Estimates, from a fitted model

For each compound: ML-estimated band gap [eV]; ML-estimated melting point [kelvin]
BaCu2Ge0.5Sn0.5Te4 is 0.75 1000
MgBr (magnesium bromide) is 3.02 950
Ba4.8Ca0.2Ta4O15 (barium calcium tantalum oxide) is 4.16 2000
TeS3 is 1.99 530
NiS5 (nickel sulfide) is 1.30 630
Na9Yb2Mo3Br5O14 is 2.90 1200
H5SnC2SIO6 is 3.06 570
NaCdAlS3 (sodium cadmium aluminum sulfide) is 3.39 1200
LaOSrTe is 1.96 1900
Ba2GdAlTe5 is 1.52 1400
CaS2 (space group C2/c) is 2.62 1400
SrPr2Te3O10 is 3.61 1500
SrMnH9 (strontium manganese hydride) is 2.68 710
Gd2InS4Cl is 2.28 1500
KZn2BS3Cl2 is 4.94 850
KGd(CrO4)2 (space group C2/c) is 2.48 1200
tetragonal Li2SrSnSe4 (lithium strontium tin selenide) (space group #121) is 2.24 1200
Be2Ge2AsP3 is 1.68 1500
cubic Zr0.72Y0.28O1.893 (zirconium yttrium oxide) (space group #225) is 4.94 2600
Li3Sc2ZnPS8 is 2.64 1300
SrP4Te0.1S1.9O16 is 5.81 850
Na2Hg(GeSe3)2 (space group Cc) is 2.14 770
Ca0.02Ni0.98Cr2O4 is 2.87 2100
Bi1.9Sb0.1Te3 is 0.17 860